ML estimates for possibly hypothetical materials (not simulated directly).

When Rb2PbUSe4 in P2/m is calculated with ML-HSE06, the predicted band-gap energy is 2.08 eV.
We ran ML-HSE06 on Sr8V3NiBi4O4 in R-3 and found that its predicted band-gap energy is 0.64 eV.
We ran ML-HSE06 on Ti4W6O25 in I-4 and found that its predicted band-gap energy is 0.10 eV.
We ran ML-GW (G₀W₀@r2SCAN) on InLa3N4 in P-43m and found that its predicted band-gap energy is 1.80 eV.
We ran ML-HSE06 on Cs2ScTiO3N in P2_1/m and found that its predicted band-gap energy is 4.02 eV.
When Cs2SiTe2S in C2/m is calculated with ML-HSE06, the predicted band-gap energy is 2.70 eV.
We ran ML-HSE06 on CsFeCuF6 in Imma and found that its predicted band-gap energy is 3.86 eV.
We ran ML-HSE06 on RhAsS in Pca2_1 and found that its predicted band-gap energy is 1.89 eV.
When Y4Zr2Be5Ga6Sn3N20 in I-42m is calculated with ML-HSE06, the predicted band-gap energy is 2.59 eV.
When Fr3Mn2Br7 in Fdd2 is calculated with ML-HSE06, the predicted band-gap energy is 4.49 eV.
We ran ML-HSE06 on Na2InGaSe4 in I-4 and found that its predicted band-gap energy is 2.61 eV.
We ran ML-DD-RSH-CAM with spin-orbit coupling on CdCuAs4O12 in I-4m2 and found that its predicted band-gap energy is 5.54 eV.
We ran ML-HSE06 on TeS5 in P1 and found that its predicted band-gap energy is 2.32 eV.
We ran ML-HSE06 on NaHfCrSnS5 in Pc and found that its predicted band-gap energy is 1.22 eV.
When Cr2IrI3Br3O in P2_1/c is calculated with ML-HSE06, the predicted band-gap energy is 1.53 eV.
We ran ML-HSE06 on Ca3La2Se3S2O13 in P-6 and found that its predicted band-gap energy is 4.54 eV.